Approximate values from a learned model for real and hypothetical materials (not calculations):

crystal & space group & case & theory & remark & result \\
\hline
Pb(111) on B2O3(01−11) (trigonal boria structure) & - & - & ML-r2SCAN+rVV10 & this method failed a lab check & W_sep 0.22 J/m2 \\
MoO8Ru2Ta & Imm2 & neutral vacancy on the O sublattice (V_O), O-rich growth conditions & ML-r²SCAN & - & defect formation energy 4.13 eV \\
AgCd2GaS4 & I-42m & - & ML-r2SCAN+rVV10 & - & isotropic average of the lattice thermal conductivity tensor at room temperature without isotopic disorder (phonon Boltzmann equation, r2SCAN meta-GGA) 2.00 W/(m·K) \\
PdAgAu6 & P4/mmm & - & ML-r²SCAN & - & bulk modulus B 151 GPa \\